A fitted model's guesses for known or invented materials (not simulated directly):

Ge/ZnSe0.875Te0.125 on CdTe(110) | ML-HSE06 + spin-orbit coupling | predicted band gap of Ge 0.075 eV
In0.9375Ga0.0625As0.9375Sb0.0625/ZnTe0.6875S0.3125 heterostructure, (001) orientation, at the in-plane lattice constant of InP | ML-HSE06 + spin-orbit coupling | predicted band gap of In0.9375Ga0.0625As0.9375Sb0.0625 0.242 eV
Ga0.1875In0.8125As/Si0.6875Ge0.1875Sn0.125 heterostructure, (110) orientation, at the in-plane lattice constant of In0.1875Al0.1875Ga0.625As | ML-HSE06 + spin-orbit coupling | predicted band gap of In0.8125Ga0.1875As 0.449 eV
In0.4375Ga0.5625As0.6875P0.3125/Ga0.875In0.125P heterostructure, (110) orientation, at the in-plane lattice constant of Ge | ML-HSE06 + spin-orbit coupling | predicted band gap of In0.4375Ga0.5625As0.6875P0.3125 1.15 eV
indium phosphide/In0.0625Al0.9375As0.0625Sb0.9375 heterostructure, (001) orientation, at the in-plane lattice constant of InP | ML-HSE06 + spin-orbit coupling | predicted band gap of InP 1.37 eV
InP/In0.1875Al0.8125As on GaAs0.0625Sb0.9375(001) | ML-HSE06 + spin-orbit coupling | predicted band gap of InP 0.98 eV
Ga0.5625In0.4375As/GaP0.5As0.5 heterostructure, (110) orientation, at the in-plane lattice constant of Ge | ML-HSE06 + spin-orbit coupling | predicted band gap of In0.4375Ga0.5625As 0.81 eV
Si0.125Ge0.875/Si0.28125Ge0.71875 on Si0.5Ge0.5(110) | ML-HSE06 + spin-orbit coupling | predicted band gap of Si0.125Ge0.875 0.68 eV